Machine-learning estimates, not calculations

ML-DFT-r2SCAN run on titanium mononitride, diffusion of the Nb_{N}-v_{N} complex finished: migration barrier = 3.75 eV
estimated DFT-r2SCAN run on aluminum arsenide, diffusion of interstitial gold, charge state +1 finished: migration barrier = 0.49 eV
surrogate DFT-HSE06 run on monoclinic hafnia (space group P2₁/c), complex formed by magnesium substituting for hafnium and silver substituting for hafnium finished: binding energy (positive if they attract) (Ag_Hf(0) + Mg_Hf(+1) → Ag_Hf–Mg_Hf(+1)) = 0.86 eV
estimated DFT-HSE06 run on α-aluminum oxide, complex formed by nitrogen substituting for oxygen and gallium substituting for aluminum finished: binding energy (positive if they attract) (Ga_Al(0) + N_O(+4) → Ga_Al–N_O(+4)) = 0.16 eV
ML-DFT-HSE06 run on zinc-blende Si₀.₅Ge₀.₅ (space group F4̄3m), complex formed by a missing silicon atom and magnesium substituting for germanium, ordered alloy phase finished: binding energy (positive if they attract) (Mg_Ge(0) + v_Si(0) → Mg_Ge–v_Si(0)) = 1.91 eV
ML-DFT-HSE06 run on 4H-silicon carbide, complex formed by strontium substituting for silicon and bismuth substituting for silicon (remark: shallow levels aren't counted) finished: transition level above valence band (+2/+1) = 0.12 eV
surrogate DFT-HSE06 run on beta-Si3N4 (space group P63/m), P on N's site next to P on Si's site finished: binding energy (positive if they attract) (between neutral defects) = 1.48 eV
ML-estimated DFT-HSE06 run on monoclinic gallium(III) oxide, complex formed by molybdenum substituting for gallium and indium substituting for gallium finished: binding energy (positive if they attract) (between neutral defects) = 0 eV
estimated DFT-HSE06 run on aluminum nitride, complex formed by a missing nitrogen atom and phosphorus substituting for aluminum finished: binding energy (positive if they attract) (P_Al(+2) + v_N(0) → P_Al–v_N(+2)) = 0.98 eV
surrogate DFT-HSE06 run on c-boron nitride, complex formed by an iron interstitial defect and rhenium substituting for boron finished: binding energy (positive if they attract) (Re_B(+1) + Fe_i(+1) → Re_B–Fe_i(+2)) = 0.15 eV
ML-predicted DFT-HSE06 run on hexagonal La2O3 (space group P-3m1), Al on La's site next to interstitial Be (remark: shallow levels aren't counted) finished: transition level above valence band (+2/0) = 4.05 eV
ML-estimated DFT-HSE06 run on rutile SnO2 (space group P42/mnm), Be on Sn's site next to Zn on Sn's site finished: binding energy (positive if they attract) (between neutral defects) = 1.62 eV
estimated DFT-r2SCAN run on ordered crystalline IGZO (space group P2/m), diffusion of interstitial bismuth, charge state +3 finished: migration barrier = 1.45 eV
ML-estimated DFT-HSE06 run on 2H-molybdenum disulphide (space group P6₃/mmc), complex formed by a nitrogen interstitial defect and magnesium substituting for molybdenum (remark: shallow levels aren't counted) finished: transition level above valence band (0/-1) = 0.31 eV
ML-DFT-HSE06 run on α-beryllia, complex formed by germanium substituting for beryllium and germanium substituting for beryllium finished: binding energy (positive if they attract) (Ge_Be(0) + Ge_Be(+2) → Ge_Be–Ge_Be(+2)) = 0.27 eV
estimated DFT-HSE06 run on zircon-type hafnium orthosilicate, complex formed by selenium substituting for oxygen and sodium substituting for hafnium finished: binding energy (positive if they attract) (Na_Hf(-3) + Se_O(+1) → Na_Hf–Se_O(-2)) = 2.03 eV